{"compound": "Rb2NiO2", "space_group": "I4/mmm, tetragonal", "method": "ML-r2SCAN+U+rVV10", "effective mass (holes) [mₑ]": 10.3}
{"compound": "Mg2GeF8", "space_group": "C2/m, monoclinic", "method": "ML-r²SCAN", "effective mass (holes) [mₑ]": 7.3}
{"compound": "LuScO2I2", "space_group": "C2/m, monoclinic", "method": "ML-r2SCAN+rVV10", "effective mass (holes) [mₑ]": 0.83}
{"compound": "Cs2KYCl6", "space_group": "Ccc2, orthorhombic", "method": "ML-r2SCAN+rVV10", "effective mass (holes) [mₑ]": 7.1}
{"compound": "C24H16Cl4I2N4O4Ru2", "space_group": "P-1", "method": "ML-r2SCAN+rVV10", "effective mass (holes) [mₑ]": 15.9}
{"compound": "CsZn2HP2O8", "space_group": "Cmce", "method": "ML-r²SCAN", "effective mass (holes) [mₑ]": 7.4}
{"compound": "BaY2Te4", "space_group": "Pnma, orthorhombic", "method": "ML-r2SCAN+rVV10", "effective mass (holes) [mₑ]": 0.53}
{"compound": "Li7Mn9Rh7O32", "space_group": "R3m, rhombohedral", "method": "ML-r2SCAN+U", "effective mass (holes) [mₑ]": 7.0}
{"compound": "Al15YO24", "space_group": "C2, monoclinic", "method": "ML-r²SCAN", "effective mass (holes) [mₑ]": 7.1}
{"compound": "MgCd2TeSe2", "space_group": "Cmc2_1, orthorhombic", "method": "ML-r2SCAN+rVV10", "effective mass (holes) [mₑ]": 1.01}
{"compound": "Cs3VSe4", "space_group": "I-43m", "method": "ML-r2SCAN, averaged at 300 K, over all directions", "avg. mh* [mₑ]": 2.36}
{"compound": "Tl6CdBr8", "space_group": "Fm-3m, cubic", "method": "ML-r2SCAN+rVV10", "effective mass (holes) [mₑ]": 0.62}